Within ML-r2SCAN, amorphous yttrium lanthanum oxide (Y₀.₅₆La₀.₄₄O₁.₅) (remark: a learned potential made the glass) is found to have a static dielectric constant of 21.6.
amorphous MgSrON (44.7 at.% Mg, 8.5 at.% Sr, 34.2 at.% O and 12.6 at.% N) was studied in ML-r2SCAN (remark: a learned potential made the glass), where its static dielectric constant equals 12.0.
amorphous Fe58P42 oxide was studied in ML-r2SCAN (remark: a learned potential made the glass), where its static dielectric constant equals 9.0.
Within ML-r2SCAN, amorphous Ti62Sc38 oxide (remark: a learned potential made the glass) is found to have a static dielectric constant of 27.1.
Within ML-r2SCAN, amorphous BaAlON (27.1 at.% Ba, 21.3 at.% Al, 36.6 at.% O and 15 at.% N) (remark: a learned potential made the glass) is found to have a static dielectric constant of 15.4.
Within ML-r2SCAN, amorphous GaSi₆Se₃ (remark: a learned potential made the glass) is found to have a static dielectric constant of 12.2.
Within ML-r2SCAN, amorphous ITO (Sn:In = 89:11) (remark: a learned potential made the glass) is found to have a static dielectric constant of 14.8.
amorphous SiBCaYON (23.6 at.% Si, 9.4 at.% B, 8.5 at.% Ca, 3.1 at.% Y, 17.2 at.% O and 38.2 at.% N) was studied in ML-r2SCAN (remark: a learned potential made the glass), where its static dielectric constant equals 9.8.
Within ML-r2SCAN, amorphous AlYON (41.2 at.% Al, 2.2 at.% Y, 39.6 at.% O and 17 at.% N) (remark: a learned potential made the glass) is found to have a static dielectric constant of 9.7.
Within ML-r2SCAN, amorphous Ge18Si11Se71 (remark: a learned potential made the glass) is found to have a static dielectric constant of 6.93.
amorphous hafnium silicon strontium oxide (Hf₀.₈₉Si₀.₀₈Sr₀.₀₃O₁.₉₇) was studied in ML-r2SCAN (remark: a learned potential made the glass), where its static dielectric constant equals 17.3.
amorphous Ge-Se-S (43 at.% Se and 14 at.% S, balance Ge) was studied in ML-r2SCAN (remark: a learned potential made the glass), where its static dielectric constant equals 14.8.